- Cr₃O₂F₄ (No. 14): ML-r2SCAN+U (remark: without LO-TO splitting) highest optical phonon frequency at Γ 689 cm-1
- AgZn₃PdV₃O₁₂ (No. 15): ML-G0W0 with spin-orbit coupling estimated Eg 2.63 eV